Estimates only: a machine-learned model predicted what each named method would give, and no value below is a calculation or measurement. Some random noise has been added.

Question: For the Ag(111)/β-YF3-type YF3(001) boundary decorated with S at a coverage of 1/4 ML (remark: this method failed a lab check: a work of adhesion's change between two substrates), what is the interfacial work of separation (both surfaces relaxed, impurity retained by the one that binds it more strongly) in ML-estimated r2SCAN+rVV10? Answer: 0.68 J/m2.
Question: For an overlayer of Na(110) on rhombohedral perovskite-type LaAlO3(11-20) with O impurities at 6.2e14 cm⁻² at the buried interface (remark: not checked against measurements), what is the relaxed work of adhesion in ML-estimated r²SCAN? Answer: about 1.0 J/m2.
Result for the Bi(0001)/TaN(10-10) (tungsten carbide type) junction incorporating a sheet density of 8.9e14 Si atoms per cm² (remark: not checked against measurements), ML-estimated r²SCAN level, interfacial work of separation: 0.4 J/m2.
Estimated relaxed work of separation for Mo(110) bonded to HfO2(100) (polar orthorhombic hafnia type) with 9.2e14 N atoms per square centimetre in between (remark: this method failed a lab check: a work of adhesion's change between two substrates) (ML-estimated r2SCAN+rVV10): 1.8 J/m2.
ML-estimated r2SCAN+rVV10 | the Fe(110)-on-BaO-terminated cubic perovskite-type BaTiO3(001) interface carrying 11.6 atoms/nm² of C (remark: this method failed a lab check: a work of adhesion's change between two substrates) | relaxed separation work (lower of the values for leaving the impurity on the film or on the substrate) | 0.6 J/m2
Next is an overlayer of Mo(110) on V-terminated A15-type V3Si(001) with B at a dose of 4.6e14 cm^-2 at the buried interface (remark: this method has passed no lab check, and failed one on pairs that react), where ML-estimated r2SCAN+rVV10 puts the separation energy per unit area (after relaxation, impurity kept on the side that minimizes the energy) at 5.1 J/m2.
